Estimated by a model fitted to DFT

- BaO₂(001) covered by Ni₃Se₂(10-11): ML-predicted r²SCAN+rVV10 (remark: this method failed a lab check: work of separation) W_sep 0.43 J m⁻²
- Hf(0001) covered by LaH₂(110): ML-predicted r²SCAN+rVV10 W_sep 1.91 J m⁻²
- ScTaO₄(11-1) covered by VNi₃(001): ML-predicted r²SCAN+rVV10 (remark: this method failed a lab check: work of separation) W_sep 2.13 J m⁻²
- I4/mcm Hf2Si(001) on P4/nmm LaOCl(001): ML-predicted r²SCAN+rVV10 (remark: this method failed a lab check: work of separation) W_sep 0.91 J m⁻²
- YOF(0001) covered by Nb(110): ML-predicted r²SCAN+rVV10 (remark: this method failed a lab check: work of separation) W_sep 0.62 J m⁻²
- CrSb(10-10) covered by TaB₂(0001): ML-predicted r²SCAN+rVV10 W_sep 3.34 J m⁻²
- Pm-3m VIr3(111) on P-3m1 HfTe2(0001): ML-predicted r²SCAN+rVV10 W_sep 1.09 J m⁻²
- I4/m Ga2Te5(100) on P63mc InN(10-10): ML-predicted r²SCAN+rVV10 W_sep 0.54 J m⁻²
- monoclinic MoO₂(010) covered by ScAl₃(100): ML-predicted r²SCAN+rVV10 W_sep 2.58 J m⁻²
- Au(100) covered by ZrAl₃(001): ML-predicted r²SCAN+rVV10 W_sep 3.47 J m⁻²
- Co₂MnGe(100) covered by YCu₅(10-10): ML-predicted r²SCAN+rVV10 W_sep 3.82 J m⁻²
- NaI(110) covered by Mo(110): ML-predicted r²SCAN+rVV10 (remark: this method failed a lab check: work of separation) W_sep 0.85 J m⁻²
- RuAl(110) covered by ThNi₂(10-10): ML-predicted r²SCAN+rVV10 W_sep 4.18 J m⁻²
- TiAl-ended Ti₃AlN(111) with a Rh(111) overlayer: ML-predicted r²SCAN+rVV10 (remark: this method has passed no lab check, and failed one on pairs that react) W_sep 5.98 J m⁻²
- cubic GaN(100) covered by KCl(110): ML-predicted r²SCAN+rVV10 W_sep 0.83 J m⁻²
- Fm-3m Pt(100) on P21/c CaTiSiO5(100): ML-predicted r²SCAN+rVV10 (remark: this method failed a lab check: work of separation) W_sep 1.04 J m⁻²
- NiBr₂(0001) covered by K(100): ML-predicted r²SCAN+rVV10 (remark: this method failed a lab check: work of separation) W_sep 0.4 J m⁻²
- AlN(10-10) covered by RbAlF₄(001): ML-predicted r²SCAN+rVV10 W_sep 0.27 J m⁻²
- LiI(111) covered by TbZn(111): ML-predicted r²SCAN+rVV10 (remark: this method failed a lab check: work of separation) W_sep 0.99 J m⁻²
- Ti₂N(111) covered by Ni₃C(10-14): ML-predicted r²SCAN+rVV10 W_sep 4.49 J m⁻²
- N-ended tungsten carbide-structured TaN(10−12) with a Ni(001) overlayer: ML-predicted r²SCAN+rVV10 (remark: this method has passed no lab check, and failed one on pairs that react) W_sep 3.1 J m⁻²
- Ca₂Ge(001) covered by MoB₂(10-14): ML-predicted r²SCAN+rVV10 (remark: this method failed a lab check: work of separation) W_sep 2.36 J m⁻²
- HfB₂(0001) covered by LuRh₂(100): ML-predicted r²SCAN+rVV10 W_sep 4.97 J m⁻²
- YZn(110) covered by LaBi(100): ML-predicted r²SCAN+rVV10 W_sep 1.44 J m⁻²
- CuAl(10-1) covered by TiH₂(101): ML-predicted r²SCAN+rVV10 W_sep 1.88 J m⁻²
- Be(0001) covered by Y₂C₃(100): ML-predicted r²SCAN+rVV10 W_sep 2.11 J m⁻²
- Ibam Ba2ZnSb2(110) on P-421m BaS3(101): ML-predicted r²SCAN+rVV10 W_sep 0.63 J m⁻²
- P63/mmc Dy(0001) on I4/mcm Mo5Ge3(110): ML-predicted r²SCAN+rVV10 W_sep 3.45 J m⁻²
- Y₂C(0001) covered by HfB₂(10-11): ML-predicted r²SCAN+rVV10 W_sep 2.76 J m⁻²
- CdAs₂(100) covered by W₂C(010): ML-predicted r²SCAN+rVV10 (remark: this method failed a lab check: work of separation) W_sep 2.29 J m⁻²
- FeNi₃(110) covered by ThRh₃(100): ML-predicted r²SCAN+rVV10 W_sep 4.75 J m⁻²
- Pt₂Si(112) covered by V₃Sb(110): ML-predicted r²SCAN+rVV10 W_sep 4.82 J m⁻²